# Predictions of a model fitted to DFT for materials that may not exist (not first-principles results)

We ran ML-DFT (r2SCAN) on Ca3YLu8 (space group P6/mmm) and found that its ρλ along the worst axis is 66 ×10⁻¹⁶ Ω m².
When Y2LiAlGe (space group Pmmn) is calculated with ML-DFT (r2SCAN), the ρλ along the worst axis is 51 ×10⁻¹⁶ Ω m².
We ran ML-DFT (r2SCAN) on Ac3Si5 (space group Cmcm) and found that its ρλ along the worst axis is 34.1 ×10⁻¹⁶ Ω m².
When Al4PdLiGa2 (space group R-3m) is calculated with ML-DFT (r2SCAN), the ρλ along the worst axis is 18.6 ×10⁻¹⁶ Ω m².
When LaRu2In2B (space group P4/mmm) is calculated with ML-DFT (r2SCAN), the ρλ along the worst axis is 34.5 ×10⁻¹⁶ Ω m².
We ran ML-DFT (r2SCAN) on YPd2Ga2 (space group I4/mmm) and found that its ρλ along the worst axis is 12.9 ×10⁻¹⁶ Ω m².
When URhC2 (space group P43) is calculated with ML-DFT (r2SCAN), the ρλ along the worst axis is 125 ×10⁻¹⁶ Ω m².
We ran ML-r2SCAN+rVV10 on Ba6InN (space group P6/mmm) and found that its ρλ along the worst axis is 74 ×10⁻¹⁶ Ω m².
When Ca2GaBiCe (space group P21/m) is calculated with ML-r2SCAN+rVV10, the ρλ along the worst axis is 203 ×10⁻¹⁶ Ω m².
We ran ML-DFT (r2SCAN) on Fe2InBi2 (space group P4/nmm) and found that its ρλ along the worst axis is 38.6 ×10⁻¹⁶ Ω m².
When Ca6In5Sn (space group Cmmm) is calculated with ML-DFT (r2SCAN), the ρλ along the worst axis is 18.2 ×10⁻¹⁶ Ω m².
We ran ML-DFT (r2SCAN) on FeCo5Ga2 (space group P4/mmm) and found that its ρλ along the worst axis is 13.6 ×10⁻¹⁶ Ω m².
We ran ML-DFT (r2SCAN) on Cr4Ni10MoPt6 (space group P3m1) and found that its ρλ along the worst axis is 36.2 ×10⁻¹⁶ Ω m².
When VFe6Ge (space group R-3m) is calculated with ML-DFT (r2SCAN), the ρλ along the worst axis is 15.1 ×10⁻¹⁶ Ω m².
We ran ML-DFT (r2SCAN) on YSc2Ta3Ga3C3 (space group Pmm2) and found that its ρλ along the worst axis is 84 ×10⁻¹⁶ Ω m².
We ran ML-DFT (r2SCAN) on Ca2Al3As2 (space group C2/m) and found that its ρλ along the worst axis is 55 ×10⁻¹⁶ Ω m².